Output of a DFT surrogate for known or invented materials:

Compound	Space group	Theory	Predicted band gap [eV]
Ca3MgIr7O19	C2/c	ML-r²SCAN	0.0
Ge1 N1 Sc3	P4/mbm, no. 127	ML-r²SCAN	0.0
BaTiN2	Pbca	ML-r²SCAN	1.9
Al2 Hg2 Ni4 Sc1	I4/mmm, no. 139	ML-PBEsol	0.0